Machine-learning estimates, not calculations

compound & method & remark & work of separation [J/m²] \\
\hline
KrF2(101) with a Pd3Te2(010) overlayer & surrogate r²SCAN+rVV10 & this method failed a lab check: work of separation & 1.84 \\
CuAu3(110) with a NbRh3(100) overlayer & surrogate r²SCAN+rVV10 & - & 4.09 \\
I41/amd Sn(101) on Cmcm ScSi(111) & surrogate r²SCAN+rVV10 & - & 1.51 \\
AlTi4N3(0001) with a NbGe2(10-10) overlayer & surrogate r²SCAN+rVV10 & - & 3.93 \\
Cu2S(101) with a Sc2Te3(001) overlayer & surrogate r²SCAN+rVV10 & - & 0.6 \\
CdTe(100) with a Li3Sb(100) overlayer & surrogate r²SCAN+rVV10 & - & 1.47 \\
P63/m Nb3Te4(10-10) on I-42d CuInSe2(103) & surrogate r²SCAN+rVV10 & this method failed a lab check: work of separation & 1.08 \\
NbB2(0001) with a Zr3Ge(100) overlayer & surrogate r²SCAN+rVV10 & - & 5.28 \\
Pnma SrRuO3(100) on C2/c LaNbO4(010) & surrogate r²SCAN+rVV10 & this method failed a lab check: work of separation & 1.35 \\
I4/mcm Nb5Ge3(110) on Fm-3m InTe(110) & surrogate r²SCAN+rVV10 & - & 2.29 \\
Ru2Si(001) with a ScAs(100) overlayer & surrogate r²SCAN+rVV10 & - & 2.21 \\
YCuS2(100) with a ZrRh3(100) overlayer & surrogate r²SCAN+rVV10 & this method failed a lab check: work of separation & 2.33 \\
ZrAl3(001) with a CoGa(110) overlayer & surrogate r²SCAN+rVV10 & - & 3.2 \\
YAg(111) with a LaB6(111) overlayer & surrogate r²SCAN+rVV10 & - & 1.59 \\
P3121 Te(10-10) on Fm-3m KH(100) & surrogate r²SCAN+rVV10 & - & 0.34 \\
Ba2ZnAs2(010) with a hexagonal C(0001) overlayer & surrogate r²SCAN+rVV10 & this method failed a lab check: work of separation & 0.37 \\
P63mc CdSe(11-20) on P-1 Mg2V2O7(001) & surrogate r²SCAN+rVV10 & - & 0.35 \\
NbSi2(10-10) with an YPt2(110) overlayer & surrogate r²SCAN+rVV10 & - & 4.11 \\
BaAl2O4(0001) with a LaGa2(0001) overlayer & surrogate r²SCAN+rVV10 & this method failed a lab check: work of separation & 1.54 \\
cubic ZnS(110) with a KNdS2(10-11) overlayer & surrogate r²SCAN+rVV10 & - & 0.33 \\
AlTi4N3(0001) with a Ta2N(0001) overlayer & surrogate r²SCAN+rVV10 & - & 6.74 \\
F-43m NbRuSb(100) on F-43m YNiBi(100) & surrogate r²SCAN+rVV10 & - & 3.29 \\
TiSb2(110) with a NiSb(10-10) overlayer & surrogate r²SCAN+rVV10 & - & 1.62 \\
AlPO4(0001) with a Sr2Ge(001) overlayer & surrogate r²SCAN+rVV10 & - & 2.2 \\
BiTi8O7(010) with a TaNi2(112) overlayer & surrogate r²SCAN+rVV10 & - & 2.78 \\
Sc(0001)/C-terminated W2C(110) interface & surrogate r²SCAN+rVV10 & this method has passed no lab check, and failed one on pairs that react & 4.23 \\
BaSnF6(11-20) with a WN(10-10) overlayer & surrogate r²SCAN+rVV10 & this method failed a lab check: work of separation & 0.56 \\
Zr3GeO8(001) with a Bi2MgO6(100) overlayer & surrogate r²SCAN+rVV10 & - & 1.24 \\
MoSe2(0001) with a GdScO3(001) overlayer & surrogate r²SCAN+rVV10 & - & 0.46 \\
CuAu(101) on SrVO3(110) (cubic perovskite structure) & surrogate r²SCAN+rVV10 & this method has passed no lab check, and failed one on pairs that react & 0.87 \\
P63/mmc Sr(10-10) on Pm-3m Ni3Ge(100) & surrogate r²SCAN+rVV10 & - & 2.56 \\
P63/mmc Nb2AlC(10-10) on P42/mnm RuO2(100) & surrogate r²SCAN+rVV10 & - & 3.39 \\